Rough figures, taken from calculations and perturbed at random

1. wurtzite GaN, complex of indium replacing a gallium atom and the nitrogen vacancy: approximate HSE06 binding energy associated with In_Ga(0) + v_N(+2) → In_Ga–v_N(+2) 0.44 eV
2. β-Ga2O3 (C2/m), single Li atom replacing Ga paired with a single Li interstitial at nearest-neighbour distance: approximate HSE06 (remark: the host may rearrange around Li_Ga–Li_i(+2)) pair binding energy at total charge +2 0.72 eV
3. diamond cubic Si (Fd-3m), 1NN complex of an extra Li atom between lattice sites with Zn substituting for Si: approximate HSE06 binding energy associated with Zn_Si(-1) + Li_i(+1) → Zn_Si–Li_i(0) 0.52 eV
4. monoclinic HfO2 (P21/c), Sn_Hf-V_Hf pair: approximate HSE06 (remark: the host may rearrange around Sn_Hf–v_Hf(-1); the host may rearrange around Sn_Hf–v_Hf(-2); Sn_Hf–v_Hf can rearrange into a lower defect) -1/-2 thermodynamic level below the CBM 3.53 eV